Machine-learning estimates, not calculations

monoclinic hafnium dioxide in P21/c, vanadium interstitial paired with a Ca-on-Hf substitution by ML-predicted HSE06 (remark: shallow levels aren't counted) → trap level E_t − E_v (1-/2-) 4.55 eV